Approximate values: calculated results with some random noise added.

The predicted binding energy for neutral defects (energy released on pairing) for the bismuth-chlorine pair (Bi(Si)–Cl(i)) in diamond cubic silicon (Fd-3m), using approximate HSE06, is about 1.0 eV.
According to approximate HSE06, the binding energy for neutral defects (energy released on pairing) for the sodium-silicon pair (NaZn–SiZn) in wurtzite zinc oxide (remark: a level of Na_Zn may be missing) equals about 3.8 eV.
Approximate HSE06 predicts the binding energy for neutral defects (energy released on pairing) for the boron-antimony pair (BSi–SbSi) in zinc-blende Si0.5Ge0.5 (F-43m, alloy with ordered site occupancy) (remark: B_Si(-1) can rearrange into a lower defect) to be about 1.4 eV.
Question: For the tantalum-oxygen pair (Ta(Hf)–O(i)) in ordered Hf0.5Zr0.5O2 (Pc, alloy with ordered site occupancy) (remark: the host may rearrange around Ta_Hf–O_i(0)), what is the binding energy for neutral defects (energy released on pairing) in approximate HSE06? Answer: 1.73 eV.
